At the ML-r²SCAN level, TiZr4O10 [P-1] shows a polaronic hole mass of 6 m_0.

At the ML-r2SCAN+rVV10 and r2SCAN level, P2TeSe6 [R3, rhombohedral] shows a polaronic hole mass of 2.1 m_0.

According to ML-r2SCAN+rVV10 and r2SCAN, MgBi2O4 [C2/m, monoclinic] has a polaronic hole mass of 3.5 m_0.

At the ML-r2SCAN+rVV10 and r2SCAN level, Sn2La2SrTe4Se2 [Immm, orthorhombic] shows a polaronic hole mass of 0.34 m_0.

At the ML-r²SCAN level, Er3LaS6 [P21/m, monoclinic] shows a polaronic hole mass of 1.0 m_0.

At the ML-r²SCAN level, SbBO4 [I41/amd] shows a polaronic hole mass of 4 m_0.

At the ML-r²SCAN level, Pd4Ti3Sb4 [I-42m, tetragonal] shows a polaronic hole mass of 0.9 m_0.

At the ML-r²SCAN level, Sr2PdO4 [Pbam] shows a polaronic hole mass of 2.9 m_0.

According to ML-r²SCAN, Ca4NAsO [I4mm] has a polaronic hole mass of 1.1 m_0.

According to ML-r²SCAN, KGd2CuS4 [Cmcm] has a polaronic hole mass of 1.5 m_0.

According to ML-r²SCAN, Sr3Si2O7 [I4/mmm, tetragonal] has a polaronic hole mass of 5 m_0.

According to ML-r²SCAN, Ca3BCNI2 [Pnma, orthorhombic] has a polaronic hole mass of 6 m_0.

According to ML-r²SCAN, GaPrSr2S5 [Cmc21, orthorhombic] has a polaronic hole mass of 2.2 m_0.

According to ML-r²SCAN, Co2Nb2SiSb [I-42d, tetragonal] has a polaronic hole mass of 1.5 m_0.

At the ML-r²SCAN level, MgHfB2O6 [R-3, rhombohedral] shows a polaronic hole mass of 7 m_0.

At the ML-r2SCAN+rVV10 and r2SCAN level, Ga8Al32As5P35 [P3, trigonal] shows a polaronic hole mass of 0.9 m_0.